# Machine-learning estimates for materials that may not exist (not calculations)

We ran ML-r2SCANh on hexagonal KLiO₂ (P6₃/mmc) and found that its ε_s is 7.2. When Cs4Rb6Al2Si3O10 (Ibam) is calculated with ML-r2SCAN and r2SCAN+rVV10, the ε_s is 8.3. When monoclinic SrBe₄O₅ (P2₁/c) is calculated with ML-r2SCANh, the ε_s is 9.5. When Mg28BeZn2Te21Se10 (P1) is calculated with ML-r2SCAN and r2SCAN+rVV10, the ε_s is 7.4.